Output of a DFT surrogate for materials that may not exist (not first-principles results):

| Compound | Method | Remark | Dens. [g cm⁻³] |
|---|---|---|---|
| Hf22.3Nb6.5Ti3.5O67.7 glass | ML-r²SCAN+rVV10 | a learned potential made the glass | 7.86 |
| amorphous Si75Ta25 oxynitride with 55% N | ML-r²SCAN+rVV10 | a learned potential made the glass | 4.64 |
| Si32.7Ca1O66.3 glass | ML-r²SCAN+rVV10 | a learned potential made the glass | 2.24 |
| Ta21.4Zn7.2Ga4.3O67.1 glass | ML-r²SCAN+rVV10 | a learned potential made the glass | 7.15 |